Machine-learning estimates for materials that may not exist (not first-principles results).

With ML-r2SCAN with hybrid band edges, we obtain for a-Y0.6Al0.4O1.09N0.27 in contact with silicon (remark: a learned potential made the glass; this method failed a lab check) a conduction band offset of Y0.6Al0.4O1.09N0.27 with respect to Si of 1.5 eV.
Calculations on Cu3Au(111) deposited on hafnium oxide (−111) (baddeleyite structure) with ML-r2SCAN+rVV10 (remark: this method failed a lab check) yield an interfacial work of separation of 0.9 J m⁻².
With ML-r2SCAN+rVV10 with HSE06 band edges, we obtain for a nickel monoaluminide (110) [Pm-3m]/CaGa4O7(100) [C2/c] Schottky contact (remark: this method failed a lab check) an n-type barrier height of 1.1 eV.
With ML-r2SCAN+rVV10, we obtain for Fm-3m Ir2P(110) on Fm-3m Cu(111), fit 2 (remark: this method failed a lab check) an interfacial work of separation of 3.5 J m⁻².
Calculations on SnPo3O8 (Ia-3) with ML-HSEsol yield a total (electronic + ionic) dielectric constant of 32.
With ML-r2SCAN+rVV10 with HSE06 band edges, we obtain for a HoTl(100) [Pm-3m]/sodium bifluoride (01-12) [R-3m] Schottky contact (remark: this method failed a lab check; 4f levels left out) an n-type barrier height of 0.9 eV.
Calculations on a SiNCl(010) slab (No. 29) with ML-r2SCAN+rVV10 yield an ionization energy of 7.8 eV.
Calculations on intermetallic BaSrCa2Zn (No. 123) with ML-r²SCAN yield a predicted band-gap energy of 0.0 eV.